Values estimated by a neural network (not calculations).

We ran ML-r2SCAN+U on GdTiSiO₅ (Pbam) and found that its predicted band-gap energy is 1.56 eV. We ran ML-r²SCAN on Ti2Rh3Ga (C2/m) and found that its predicted band-gap energy is 0.00 eV. When Ti₂Bi₃ (R-3c) is calculated with ML-r²SCAN, the predicted band-gap energy is 0.00 eV. When Sc4ZnAl3 (Pmma) is calculated with ML-r²SCAN, the predicted band-gap energy is 0.00 eV. When Sr3CoAs5O13 (Imm2) is calculated with ML-r2SCAN+U, the predicted band-gap energy is 2.92 eV. We ran ML-r2SCAN+rVV10 on LaY₅ScAs₇ (Cc) and found that its predicted band-gap energy is 0.00 eV. We ran ML-r²SCAN on Al7V24SbO72 (P-1) and found that its predicted band-gap energy is 1.46 eV. When Na4MnSnO6 (C2/m) is calculated with ML-r2SCAN+rVV10, the predicted band-gap energy is 2.62 eV. We ran ML-r²SCAN on ScCr2Pt (C2) and found that its predicted band-gap energy is 0.00 eV. We ran ML-r²SCAN on Na₂ZrNi₃ (P4mm) and found that its predicted band-gap energy is 0.00 eV. We ran ML-r2SCAN+rVV10 on CaSn₃Te₄ (R3m) and found that its predicted band-gap energy is 0.47 eV. When Th₂(CN₂)N₂ (Fmm2) is calculated with ML-r²SCAN, the predicted band-gap energy is 1.96 eV. When Mg(CH₅N₃)₆(GaH₄)₂ (R-3) is calculated with ML-r2SCAN+rVV10, the predicted band-gap energy is 4.70 eV. When BaCa(SO₄)₂ (P-3m1) is calculated with ML-r²SCAN, the predicted band-gap energy is 6.01 eV. When K₃CeSb₂Te₆ (C2/m) is calculated with ML-r2SCAN+rVV10, the predicted band-gap energy is 1.00 eV. When Hf₂Zr₃Pt₃ (P6₃/mcm) is calculated with ML-r²SCAN, the predicted band-gap energy is 0.00 eV. We ran ML-r2SCAN+rVV10 on Ba3MgAs2O9 (P63/mmc) and found that its predicted band-gap energy is 3.99 eV. We ran ML-r²SCAN on Ga₅Ge₂ (C2) and found that its predicted band-gap energy is 0.00 eV. We ran ML-r²SCAN on Mg3Cd11Sn6Hg3Ir3Pt3 (R3m) and found that its predicted band-gap energy is 0.00 eV. We ran ML-r2SCAN+rVV10 on Rb₂UNp₂Se₆ (C2/m) and found that its predicted band-gap energy is 0.46 eV. When BaSrInAl (Amm2) is calculated with ML-r²SCAN, the predicted band-gap energy is 0.00 eV. We ran ML-r²SCAN on AcW4Mo2N9 (Cm) and found that its predicted band-gap energy is 0.05 eV. When YNi11Si (Fm-3m) is calculated with ML-r²SCAN, the predicted band-gap energy is 0.00 eV. When C28H18N4O4S4 (P-1) is calculated with ML-r2SCAN+rVV10, the predicted band-gap energy is 0.94 eV. We ran ML-r2SCANh on Mg₂₃PtN₁₆ (P1) and found that its predicted band-gap energy is 1.33 eV. When La₃Y₅In₂Cu₂ (Imma) is calculated with ML-r²SCAN, the predicted band-gap energy is 0.00 eV. When MnPd9Pt2 (P4/mmm) is calculated with ML-r²SCAN, the predicted band-gap energy is 0.00 eV. When TaTlCoSbIr (Pbam) is calculated with ML-r2SCAN+rVV10, the predicted band-gap energy is 0.00 eV. When NiRh₂Te₄ (C2/m) is calculated with ML-r²SCAN, the predicted band-gap energy is 0.00 eV. When NaZr₂N₃ (I4/mmm) is calculated with ML-r²SCAN, the predicted band-gap energy is 1.31 eV. We ran ML-r²SCAN on V₅B₁₂ (R-3m) and found that its predicted band-gap energy is 0.00 eV. When CuNS₄ (P-1) is calculated with ML-rev-vdW-DF2, the predicted band-gap energy is 0.30 eV.